Surrogate-model predictions

Compound  Symmetry  Case  Method  Result
MgO  Fm-3m  Y migration by the vacancy mechanism, rock-salt, on Mg's site, paired with a vacancy of Mg, charge -1  estimated r2SCAN  migration barrier 2.85 eV
monoclinic HfO2  P21/c  Li on Hf's site next to interstitial C  ML-predicted HSE06  binding energy (positive if they attract) (Fermi level at the conduction band's bottom) -1.15 eV